Bi2V3Ca [C2/m] was studied in ML-DFT (r2SCAN), where its estimated energy band gap equals 0.00 eV.
C10H18Cu2N4O10 [P-1] was studied in ML-r2SCAN+rVV10, where its estimated energy band gap equals 1.68 eV.